ML-r2SCAN predicts that Ni4Al11 (P-1) has an equivalent Debye temperature for the first phonon frequency moment of 465 K.
ML-r²SCAN+rVV10 gives orthorhombic BaSrMgSb₂ (Cmc2₁) an equivalent Debye temperature for the first phonon frequency moment of 224 K.
ML-r²SCAN+rVV10 gives tetragonal ordered CdTe₀.₂₅S₀.₇₅ (P4̄m2) an equivalent Debye temperature for the first phonon frequency moment of 291 K.
ML-r2SCAN predicts that monoclinic Rb₃Tm(PO₄)₂ (P2₁/m) has an equivalent Debye temperature for the first phonon frequency moment of 758 K.
ML-r²SCAN+U predicts that trigonal SrMnIrO₆ (P312) has an equivalent Debye temperature for the first phonon frequency moment of 719 K.
ML-r2SCAN gives hexagonal Sr₂(NO₃)(OH)₃ (P6̄2m) an equivalent Debye temperature for the first phonon frequency moment of 1355 K.
ML-r2SCAN gives cubic RhPSe (P2₁3) an equivalent Debye temperature for the first phonon frequency moment of 485 K.
ML-r²SCAN+rVV10 predicts that Si3GeIr2Pb4Se8 (P4/nmm) has an equivalent Debye temperature for the first phonon frequency moment of 286 K.
ML-r2SCAN gives cubic CaMg₁₃ (Fm3̄c) an equivalent Debye temperature for the first phonon frequency moment of 336 K.
ML-r2SCAN gives orthorhombic Ta₂Zn₄InBO₁₂ (Ccc2) an equivalent Debye temperature for the first phonon frequency moment of 732 K.
ML-r²SCAN+U+rVV10 gives tetragonal Tl₃CoCl₅ (I4/mcm) an equivalent Debye temperature for the first phonon frequency moment of 215 K.
ML-r2SCAN gives triclinic UB₆O₁₂ (P1̄) an equivalent Debye temperature for the first phonon frequency moment of 1232 K.
ML-r²SCAN+rVV10 gives LaCa3Te4 (P63/mmc) an equivalent Debye temperature for the first phonon frequency moment of 225 K.
ML-r2SCAN predicts that Ba3Ca3RuO8 (Fm-3m) has an equivalent Debye temperature for the first phonon frequency moment of 508 K.
ML-r²SCAN+U predicts that rhombohedral LaCr(BO₃)₂ (R3̄) has an equivalent Debye temperature for the first phonon frequency moment of 996 K.
ML-r²SCAN+rVV10 gives tetragonal Sr₂As (I4/mmm) an equivalent Debye temperature for the first phonon frequency moment of 192 K.
ML-r²SCAN+rVV10 predicts that monoclinic CsBeP (C2/m) has an equivalent Debye temperature for the first phonon frequency moment of 505 K.
ML-r2SCAN gives rhombohedral Na₂ZrTeO₆ (R3) an equivalent Debye temperature for the first phonon frequency moment of 678 K.
ML-r2SCAN predicts that CdP2Si (I-42d) has an equivalent Debye temperature for the first phonon frequency moment of 505 K.
ML-r2SCAN predicts that rhombohedral MgZnSn₂O₆ (R3) has an equivalent Debye temperature for the first phonon frequency moment of 701 K.
ML-r²SCAN+U gives rhombohedral GaTl₂VO₆ (R3) an equivalent Debye temperature for the first phonon frequency moment of 587 K.
ML-r2SCAN gives cubic MgPt₂Sn (Fm3̄m) an equivalent Debye temperature for the first phonon frequency moment of 245 K.
ML-r2SCAN predicts that monoclinic SnP₂O₄ (P2₁/c) has an equivalent Debye temperature for the first phonon frequency moment of 850 K.
ML-r2SCAN gives cubic SAs₂ (Pa3̄) an equivalent Debye temperature for the first phonon frequency moment of 333 K.
ML-r²SCAN+rVV10 predicts that In3AlP4 (P-43m) has an equivalent Debye temperature for the first phonon frequency moment of 443 K.
ML-r²SCAN+U predicts that monoclinic CaMgNbFeO₆ (P2/c) has an equivalent Debye temperature for the first phonon frequency moment of 696 K.
ML-r²SCAN+rVV10 predicts that SnBi (P-3m1) has an equivalent Debye temperature for the first phonon frequency moment of 163 K.
ML-r²SCAN+rVV10 gives NaSmCdTe3 (Cmcm) an equivalent Debye temperature for the first phonon frequency moment of 186 K.
ML-r²SCAN+rVV10 gives triclinic TcH₃N₂O₂F₂ (P1̄) an equivalent Debye temperature for the first phonon frequency moment of 1595 K.
ML-r2SCAN predicts that hexagonal Cs₂PdF₆ (P6₃mc) has an equivalent Debye temperature for the first phonon frequency moment of 458 K.
ML-r2SCAN predicts that monoclinic Cs₃K₃Ag₆Bi₄ (P2₁) has an equivalent Debye temperature for the first phonon frequency moment of 145 K.
ML-r2SCAN gives CsCr3S5 (C2/m) an equivalent Debye temperature for the first phonon frequency moment of 439 K.